Properties predicted by machine learning for materials that may not exist

CuSrPtO4 in Imma by ML-r2SCAN meta-GGA => electron effective mass 3.9 m_e